Estimates from a network trained on simulations (not first-principles results):

1. CsAl(GaH4)4 [Fddd]: ML-r2SCAN energy separation ΔE to the next valence band 0.009 eV
2. GaAlSe₃ (gallium aluminum selenide) [C2/m, No. 12]: ML-r2SCAN+rVV10 energy separation ΔE to the next valence band 0.144 eV
3. CaRa₂AsCl₃ [P4/mmm, No. 123]: ML-r2SCAN+rVV10 energy separation ΔE to the next valence band 0.015 eV
4. HgTl₂SiS₄ [I4̄2m, No. 121]: ML-r2SCAN+rVV10 energy separation ΔE to the next valence band 0.600 eV
5. MgZr3O4F6 [Fm-3m]: ML-r2SCAN energy separation ΔE to the next valence band 0.010 eV
6. FrMoO3(IO3) [Pna21]: ML-r2SCAN energy separation ΔE to the next valence band 0.001 eV
7. BaAl2TiO6 [R3]: ML-r2SCAN energy separation ΔE to the next valence band 0.092 eV
8. BaNbO₆SeF [P2₁/c, No. 14]: ML-r2SCAN energy separation ΔE to the next valence band 0.000 eV
9. InSrSI [P3m1, No. 156]: ML-r2SCAN+rVV10 energy separation ΔE to the next valence band 1.219 eV
10. Sr₂Ge₃S₈ [F4̄3m, No. 216]: ML-r2SCAN+rVV10 energy separation ΔE to the next valence band 0.000 eV
11. AgTlF₄ (silver thallium fluoride) [I4₁/a, No. 88]: ML-r2SCAN energy separation ΔE to the next valence band 0.001 eV
12. C2H10FN2O2Si [P21]: ML-r2SCAN+rVV10 energy separation ΔE to the next valence band 0.002 eV
13. Gd₂Rb₂As₂O [Cm, No. 8]: ML-r2SCAN+rVV10 energy separation ΔE to the next valence band 0.159 eV
14. Sr₃La₂UN₆ (strontium lanthanum uranium nitride) [P4̄, No. 81]: ML-r2SCAN energy separation ΔE to the next valence band 0.028 eV
15. KAc₂TaO₆ (potassium actinium tantalum oxide) [C2/m, No. 12]: ML-r2SCAN energy separation ΔE to the next valence band 0.041 eV
16. RuTeSe [P2₁/c, No. 14]: ML-r2SCAN energy separation ΔE to the next valence band 0.233 eV
17. Sr₄MgC₄N₈F₂ [P2₁/c, No. 14]: ML-r2SCAN energy separation ΔE to the next valence band 0.001 eV
18. Al2Ag2SO3 [P-42m]: ML-r2SCAN energy separation ΔE to the next valence band 0.227 eV
19. Rb₄Ti₂PO₄F₉ [P2₁/c, No. 14]: ML-r2SCAN energy separation ΔE to the next valence band 0.000 eV
20. SmLu3Al2O9 [P21/c]: ML-r2SCAN energy separation ΔE to the next valence band 0.000 eV
21. AgNaSiS₃ [Cc, No. 9]: ML-r2SCAN+rVV10 energy separation ΔE to the next valence band 0.221 eV
22. Na₁₀S₃Cl₄ [I4/mmm, No. 139]: ML-r2SCAN energy separation ΔE to the next valence band 0.001 eV
23. Zr₃I₂Br₄ [P3m1, No. 156]: ML-r2SCAN+rVV10 energy separation ΔE to the next valence band 0.345 eV
24. C₂₂H₁₀Cl₂F₄ [C2/c, No. 15]: ML-r2SCAN+rVV10 energy separation ΔE to the next valence band 0.003 eV
25. IrO₂H [Pmn2₁, No. 31]: ML-r2SCAN+rVV10 energy separation ΔE to the next valence band 0.235 eV
26. CaIn₂P₂ (calcium indium phosphide) [P6₃/mmc, No. 194]: ML-r2SCAN energy separation ΔE to the next valence band 0.974 eV
27. C18H16N4Pt [C2/c]: ML-r2SCAN+rVV10 energy separation ΔE to the next valence band 0.006 eV
28. RbK₃H₂Br₂ [R3̄m, No. 166]: ML-r2SCAN+rVV10 energy separation ΔE to the next valence band 0.042 eV
29. Sn₂Cd₂BSbP₄ [C2, No. 5]: ML-r2SCAN+rVV10 energy separation ΔE to the next valence band 0.099 eV
30. CaBiO2At [I4mm]: ML-r2SCAN energy separation ΔE to the next valence band 0.290 eV
31. Rb₂GeCl₂F₂ [P2₁/c, No. 14]: ML-r2SCAN+rVV10 energy separation ΔE to the next valence band 0.018 eV
32. AlP₃N₆ [P2₁/c, No. 14]: ML-r2SCAN energy separation ΔE to the next valence band 0.009 eV